Surrogate-model predictions for materials that may not exist.

ML-r²SCAN run on Sn3Mo(AsO4)6 (R3, no. 146) finished: DOS-weighted average phonon frequency ω_av = 415 cm^-1
ML-r2SCAN+rVV10 run on RbBe2GaS4 (I-42m, no. 121) finished: DOS-weighted average phonon frequency ω_av = 280 cm^-1
ML-r²SCAN run on Ba6Cu7F26 (Immm, no. 71) finished: DOS-weighted average phonon frequency ω_av = 227 cm^-1
ML-r2SCAN+U run on SrGeIrO6 (P312, no. 149) finished: DOS-weighted average phonon frequency ω_av = 374 cm^-1
ML-r²SCAN run on Cu2GaAlSe2Bi2 (C2, no. 5) finished: DOS-weighted average phonon frequency ω_av = 145 cm^-1
ML-r²SCAN run on CaLa4Ag2WS7 (P4/m, no. 83) finished: DOS-weighted average phonon frequency ω_av = 160 cm^-1
ML-r²SCAN run on Ni7RhSi8 (R3) finished: DOS-weighted average phonon frequency ω_av = 254 cm^-1
ML-r²SCAN run on Y2ZnSe (Cmcm, no. 63) finished: DOS-weighted average phonon frequency ω_av = 135 cm^-1
ML-r2SCAN+rVV10 run on PdPt3Se8 (R-3m) finished: DOS-weighted average phonon frequency ω_av = 166 cm^-1
ML-r2SCAN+U run on Rb2AlFe5Cu2F24 (P-1, no. 2) finished: DOS-weighted average phonon frequency ω_av = 283 cm^-1
ML-r²SCAN run on MgPbS2 (R3m, no. 160) finished: DOS-weighted average phonon frequency ω_av = 176 cm^-1
ML-r²SCAN run on AuN2 (Pa-3, no. 205) finished: DOS-weighted average phonon frequency ω_av = 415 cm^-1
ML-r2SCAN+rVV10 run on ZnY2Te4 (I-4, no. 82) finished: DOS-weighted average phonon frequency ω_av = 111 cm^-1
ML-r²SCAN run on NaBBr4 (P42/nmc) finished: DOS-weighted average phonon frequency ω_av = 181 cm^-1
ML-r²SCAN run on ScGa3O6 (P-1, no. 2) finished: DOS-weighted average phonon frequency ω_av = 388 cm^-1
ML-r²SCAN run on GdZrSc3B4O14 (R32, no. 155) finished: DOS-weighted average phonon frequency ω_av = 507 cm^-1